At the ML-DFT (r2SCAN) level, SrCaAg₂ [No. 62] shows an elastic constant (C13) of 26 GPa. According to ML-DFT (r2SCAN), Mg6NiIr3Rh2 [P4/mmm] has an elastic constant (C13) of 100 GPa. According to ML-DFT (r2SCAN), Y₆RhS₅ [No. 12] has an elastic constant (C13) of 60 GPa. According to ML-DFT (r2SCAN), Lu₁₂Nb₃Ge₃As₇Se₆ [No. 129] has an elastic constant (C13) of 50 GPa. At the ML-DFT (r2SCAN) level, Ca₂SrHf₂O₇ [No. 139] shows an elastic constant (C13) of 81 GPa. At the ML-DFT (r2SCAN) level, Zr₃Ag₃BiSe₅ [No. 21] shows an elastic constant (C13) of 48 GPa. At the ML-DFT (r2SCAN) level, La₃Ni₄ [No. 148] shows an elastic constant (C13) of 58 GPa. At the ML-DFT (r2SCAN) level, Y₂Mn₃RuSi₄ [No. 115] shows an elastic constant (C13) of 70 GPa. According to ML-DFT (r2SCAN), Co₁₃In₃ [No. 38] has an elastic constant (C13) of 111 GPa. According to ML-DFT (r2SCAN), AlPt5Si [P4/mmm] has an elastic constant (C13) of 176 GPa. According to ML-DFT (r2SCAN), Ba₃Ra₃Ti₄O₁₄ [No. 186] has an elastic constant (C13) of 53 GPa. According to ML-DFT (r2SCAN), AcAuTe [P-62m] has an elastic constant (C13) of 45 GPa. At the ML-DFT (r2SCAN) level, Ba₄Al₃In [No. 123] shows an elastic constant (C13) of 20 GPa. According to ML-DFT (r2SCAN), Sr₈Pa₂Ta₇Sb₇O₄₈ [No. 1] has an elastic constant (C13) of 65 GPa. At the ML-DFT (r2SCAN) level, EuKGe [No. 62] shows an elastic constant (C13) of 14 GPa. According to ML-DFT (r2SCAN), CoAu₃ [No. 47] has an elastic constant (C13) of 125 GPa.